Estimated by a model fitted to DFT

compound  method  remark  separation work [J m-2]
praseodymium dihydride (111) on top of potassium bromide (100)  surrogate r²SCAN+rVV10  this method failed a lab check: work of separation  0.25
Fm-3m Ni(110) on I4/mmm MoSi2(001)  surrogate r²SCAN+rVV10  -  4.42